Surrogate-model predictions

aluminum carbide (0001) (R-3m)/Mg4Ta2O9(0001) (P-3c1) was studied in surrogate r2SCAN+rVV10, where its work of separation W_sep equals 0.84 J/m^2.